Approximate values from a learned model for known or invented materials

AuGa₃Sb₆Sc₆ in P4/mmm, No. 123 / ML-r²SCAN+rVV10 / minimum plasma energy ħω_p 2.1 eV
Zr2CoGa3 in Cm / ML-r²SCAN / absorptive part ε2 of the interband dielectric function averaged from 800 to 2500 nm 36
MnLu2Te4 in I-4 / ML-r²SCAN+rVV10 shifted to the HSE06 gap / n (E ∥ c, λ = 589 nm) 3.3
MgGeSi3O9 in P-6c2 / ML-r²SCAN shifted to the HSE06 gap / RI at 589 nm (polarization ⊥ c) 1.6